Machine-learning estimates, not calculations

According to estimated r2SCAN+rVV10, Nb (100) with a Pt (111) overlayer has a work of separation per unit area of 5.42 J m⁻².

According to estimated r2SCAN+rVV10, ThNi₂ (10-11) with a Na (110) overlayer has a work of separation per unit area of 0.93 J m⁻².

According to estimated r2SCAN+rVV10, the Pt₃Sn (111)/TeO₂ (101) interface (remark: this method failed a lab check: a work of adhesion's change between two substrates) has an interface separation energy of 0.83 J m⁻².

At the estimated r2SCAN+rVV10 level, BaS (100) with an Yb (111) overlayer (remark: this method failed a lab check: work of separation) shows a work of separation per unit area of 0.75 J m⁻².

According to estimated r2SCAN+rVV10, P-62m TaN(10-10) on P-3m1 Rb2PtC2(11-20) (remark: this method failed a lab check: work of separation) has a work of separation per unit area of 1.52 J m⁻².

According to estimated r2SCAN+rVV10, P-3m1 SiTe2(01-11) on Pm-3m Ba3SnO(110) has a work of separation per unit area of 1.33 J m⁻².

At the estimated r2SCAN+rVV10 level, CaBr₂ (010) with a Ta (110) overlayer (remark: this method failed a lab check: work of separation) shows a work of separation per unit area of 0.72 J m⁻².

At the estimated r2SCAN+rVV10 level, MgSiAs₂ (100) with a SnF₃ (111) overlayer shows a work of separation per unit area of 1.21 J m⁻².

At the estimated r2SCAN+rVV10 level, Zn₃Mo₂O₉ (001) with a Ru (0001) overlayer (remark: this method failed a lab check: work of separation) shows a work of separation per unit area of 1.6 J m⁻².

At the estimated r2SCAN+rVV10 level, SrTl (100) with a ZrTe₂ (0001) overlayer shows a work of separation per unit area of 1.43 J m⁻².

At the estimated r2SCAN+rVV10 level, SrCuAs (10-10) with a FeAs₂ (101) overlayer shows a work of separation per unit area of 1.25 J m⁻².

According to estimated r2SCAN+rVV10, MgAu (100) with an Y₂BiO₂ (103) overlayer has a work of separation per unit area of 1.42 J m⁻².

According to estimated r2SCAN+rVV10, ferroelectric orthorhombic HfO₂ (100) with a Ta₂Se₃ (10-1) overlayer (remark: this method failed a lab check: work of separation) has a work of separation per unit area of 0.37 J m⁻².

According to estimated r2SCAN+rVV10, BaPd (010) with a TiIr₃ (111) overlayer has a work of separation per unit area of 2.01 J m⁻².

At the estimated r2SCAN+rVV10 level, Ti (0001) with a Cu₃Au (111) overlayer shows a work of separation per unit area of 4.01 J m⁻².

According to estimated r2SCAN+rVV10, Hf(0001) on TiSi2(111) (C49 structure) (remark: this method has passed no lab check, and failed one on pairs that react) has an interface separation energy of 3.79 J m⁻².